Learned estimates of DFT results

## Li2 Nb2 O7 Sr1 (Cmcm)
ML-r²SCAN, averaged at 300 K, over all directions results
avg. mh*: 3.06 m_e

## Cu1 Rh4 Zn5 (P4mm)
ML-r²SCAN results
unscreened plasma frequency: 5.24 eV

## Au1 Cu4 Ta5 (110) (P4/m)
ML-r²SCAN results
surface energy γ: 2.33 J m⁻²

## Al1 B8 Ti2 Zr1 (P6/mmm)
ML-r²SCAN results
formation energy from the elements: -0.79 eV atom⁻¹

## Ag1 Au2 Bi2 (P4/mbm)
ML-r²SCAN results
unscreened plasma frequency: 5.38 eV

## zinc tungsten germanium indium oxide glass (Zn0.38W0.33Ge0.24In0.05O1.925)
ML-r²SCAN results
remark: a learned potential made the glass
ε(0): 10.4

## Sc(0001) on LiGaO2(100) (β-NaFeO2 structure)
ML-r²SCAN+rVV10 with HSE06 band edges results
n-type Schottky barrier: 0.62 eV

## Hf on 4H-SiC(000-1)
ML-r²SCAN results
interface energy E_int: -0.47 J m⁻²

## AgCu(NH3)4(SCN)3 (31-2) (C2/m), from the bulk band edges
ML-r²SCAN+rVV10 results
E_vac − E_VBM: 5.71 eV

## amorphous Ge29Se44Te27
ML-r²SCAN+rVV10 results
remark: a learned potential made the glass
Young's modulus (Y): 17.1 GPa

## Be3Rh/a-Al2O3 interface
ML-r²SCAN results
remark: a learned potential made the glass; this method failed a lab check
gate electrode EWF: 3.77 eV

## AgTaO3/BaxCa1−xTiO3 (x = 0.5) heterostructure, strained to GdScO3 (001)
an ML model of a dielectric-dependent hybrid with spin–orbit coupling results
remark: this method failed a lab check
conduction band offset of Ba0.5Ca0.5TiO3 with respect to AgTaO3: -0.26 eV

## W19.1Y13.3O48.7N18.9 glass
ML-r²SCAN with HSE06's shift results
remark: a learned potential made the glass; this method failed a lab check
predicted Tauc gap: 3.48 eV

## Mn1 Nb4 Te4 (P4/m)
ML-HSE06 results
predicted bandgap: 0.00 eV

## Tl(0001) on ZnTiO3(0001) (ilmenite structure)
ML-r²SCAN+rVV10 with HSE06 band edges results
n-type Schottky barrier: 1.70 eV

## Li2 O6 P1 V1 (201) (C2/m)
ML-r²SCAN results
E_vac − E_VBM: 7.48 eV

## MgZn2Te3 (Cc), O on Te's site
ML-HSE06 results
remark: further charges may be stable
acceptor ionization energy (0/−1): 2.10 eV

## Ba2 Fe1 Hf1 O5 (Imma)
ML-r²SCAN+U and HSE06 results
static dielectric constant: 24.9

## As2 Ba2 Co2 N1 (10-1) (P-1)
ML-r²SCAN results
surface energy γ: 0.62 J m⁻²

## Si-Ba-O glass (cation ratio Si:Ba = 87:13)
ML-r²SCAN with HSE06's shift results
remark: a learned potential made the glass; this method failed a lab check
predicted Tauc gap: 6.64 eV

## GaAs1−xSbx (x = 0.5625)/In0.8125Al0.1875As0.6875P0.3125 heterostructure, strained to In0.375Al0.625As (001)
ML-HSE06 with spin–orbit coupling results
remark: this method failed a lab check
valence band offset of GaAs0.4375Sb0.5625 with respect to In0.8125Al0.1875As0.6875P0.3125: 0.64 eV

## W3Al/a-SiO2 interface
ML-r²SCAN results
remark: a learned potential made the glass; this method failed a lab check
gate electrode EWF: 4.09 eV

## Ni12CuSr3 (P4/mmm)
ML-r²SCAN results
unscreened plasma frequency: 3.07 eV

## crystalline ZrTiC2 on amorphous ZrO2 with 2 O/nm² between them
ML-r²SCAN results
remark: a learned potential made the glass
work of separation with slabs frozen at the interface geometry: 4.48 J m⁻²